Neither calculated nor measured, every value below is a machine-learned model's estimate of what the named method would find. Some random noise has been added.

The Eb for neutral pair from neutral constituents (positive means attraction) for interstitial C next to interstitial C in monoclinic HfO2 (P21/c), according to surrogate HSE06 hybrid DFT, is 1.6 eV.
This section concerns Hf-site vanadium paired with Cl in an interstitial position in zircon-type HfSiO4, whose complex binding energy (neutral defects, positive = bound) in surrogate HSE06 hybrid DFT is 5.62 eV.
Our surrogate HSE06 hybrid DFT estimate of the binding energy Eb (neutral pair from neutral constituents, > 0 is attractive) for a defect pair of interstitial vanadium and interstitial B in wurtzite aluminum nitride (P63mc) is 1.05 eV.
The surrogate HSE06 hybrid DFT functional places the pair binding energy (neutral defects, energy released on pairing) for Na on B's site next to P on B's site in h-BN (P63/mmc) at 5.25 eV.
Turning to the ruthenium–titanium complex (Ru$_\text{Mo}$–Ti$_\text{Mo}$) in 2H-moly disulfide, the surrogate HSE06 hybrid DFT pair binding energy for neutral pair from neutral constituents (positive means attraction) amounts to about 1.2 eV.
In this work, the binding energy (positive if they attract) (between neutral defects) for the (H_O + Zr_In) complex in bixbyite In2O3 (Ia-3) at the surrogate HSE06 hybrid DFT level is 0.23 eV.
Property: complex binding energy for neutral pair from neutral constituents (energy released on pairing); system: interstitial Ru paired with interstitial Cu (Ru_i–Cu_i) in zinc-blende GaAs; surrogate HSE06 hybrid DFT value: 0.62 eV.
System: interstitial vanadium next to interstitial Zn in rutile TiO2 (P42/mnm); functional: surrogate HSE06 hybrid DFT; binding energy Eb for neutral pair from neutral constituents (energy released on pairing): -0.5 eV.
With the surrogate HSE06 hybrid DFT functional, the binding energy (positive if they attract) (between neutral defects) for a complex of zinc-site silicon and the chromium interstitial (Si_Zn–Cr_i) in cubic ZnSe works out to about 0.9 eV.
Turning to a vacancy of O next to Bi on Ge's site in rutile GeO2 (P42/mnm), the surrogate HSE06 hybrid DFT E_bind (isolated defects minus complex) for neutral defects amounts to 1.91 eV.
Density functional theory with surrogate HSE06 hybrid DFT puts the association energy (positive if bound) for neutral defects for the Nb_{Y}-Te_{O} associate in cubic yttria (Ia-3) at 0.59 eV.
We report the surrogate HSE06 hybrid DFT complex binding energy (neutral pair from neutral constituents, energy cost of separating the pair) for a nearest-neighbor B_i–N_O pair in beta-Ga2O3 as 3.5 eV.
